README: all listed values are machine-learned estimates of what the stated method would give and should not be cited as calculations or measurements. Some random noise has been added.

With exchange and correlation described by estimated r2SCAN, the relaxed interfacial work of separation for an overlayer of Cr(110) on ZrN(110) (rock salt structure) with H at a dose of 1.1e15 cm^-2 at the buried interface (remark: not checked against measurements) is 2.4 J/m².
The relaxed separation energy per unit area that estimated r2SCAN+rVV10 assigns to Ni2Si(210) (Co2Si structure) covered first with O at a dose of 6.4e14 cm^-2 and then with Os(0001) (remark: this method has passed no lab check, and failed one on pairs that react) is 2.5 J/m².
For the work of separation after relaxation of NiAl(110) on Sc-ended ScB2(11-21) (aluminium diboride structure) with an amount of B equivalent to 0.43 ML between them (remark: not checked against measurements), estimated r2SCAN yields 2.7 J/m².
The short answer is that the estimated r2SCAN relaxed work of adhesion for baddeleyite-type ZrO2(001) covered first with 2.5e14 C atoms per square centimetre and then with Co(0001) (remark: not checked against measurements) is 1.7 J/m².
Turning to rutile-type GeO2(101) covered first with 7.6 atoms of B per square nanometre and then with Pt(111) (remark: not checked against measurements), the estimated r2SCAN relaxed work of separation (cost per unit area of detaching the film, with the impurity on the more favourable face) amounts to 1.6 J/m².
Modelling the interface between Pd(001) and rutile-type IrO2(110) containing 4.0e14 atoms/cm² of F (remark: not checked against measurements) with estimated r2SCAN, one finds that the work of separation is 1.3 J/m2.
Note that the estimated r2SCAN relaxed work of adhesion for the interface between Cr(110) and MgO(001) (rock salt structure) containing O at a dose of 8.8e14 cm^-2 (remark: not checked against measurements) is 0.71 J/m².
With estimated r2SCAN+rVV10, the work of separation after relaxation for In(101) bonded to Mo-ended Mo2B(001) (CuAl2 structure) with O at a dose of 2.2e14 cm^-2 in between (remark: this method has passed no lab check, and failed one on pairs that react) is about 2.2 J/m2.
The predicted relaxed separation work for Rh(111) on HfO2(001) (tetragonal zirconia structure) with 7.9e14 atoms/cm² of B between them (remark: this method failed a lab check: a work of adhesion's change between two substrates), using estimated r2SCAN+rVV10, is 2.1 J/m2.
The estimated r2SCAN value of the relaxed adhesion energy (work per area to split the interface, minimized over which surface keeps the impurity) for Ir(111) on GaN(10-10) (wurtzite structure) with 0.19 ML of B between them (remark: not checked against measurements) is about 2.23 J/m2.
Evaluating the interfacial work of separation (both surfaces relaxed, impurity retained by the one that binds it more strongly) for OsB2(110) (ruthenium diboride structure) covered first with Cl at a dose of 7.5e14 cm^-2 and then with Tl(0001) (remark: this method has passed no lab check, and failed one on pairs that react) with estimated r2SCAN+rVV10 gives about 0.34 J/m².
Based on estimated r2SCAN, the relaxed adhesion energy (work per area to split the interface, minimized over which surface keeps the impurity) for the Cu(001)/MnP-type NiSi(011) interface after the addition of 0.80 ML of Zr (remark: not checked against measurements) is estimated at about 3.06 J/m2.
Estimated interfacial work of separation (both surfaces relaxed, impurity retained by the one that binds it more strongly) for a layer of Au(111) on a substrate of BaO-ended cubic perovskite-type BaZrO3(001) with Al at a coverage of 0.38 ML sandwiched between them (remark: this method failed a lab check: a work of adhesion's change between two substrates) (estimated r2SCAN+rVV10): 1.9 J/m².
Checked the estimated r2SCAN+rVV10 relaxed film-substrate work of separation for a film of Pd(111) on ζ-Fe2N-type Mo2C(111) with a sheet density of 1.3e15 H atoms per cm² at the interface (remark: this method has passed no lab check, and failed one on pairs that react) and got 2.7 J/m².
Using estimated r2SCAN, we find that the impurity-modified work of separation for an interface holding 3.1 F atoms per square nanometre between Co(0001) and tetragonal zirconia-type HfO2(001) (remark: not checked against measurements) is 1.7 J/m².
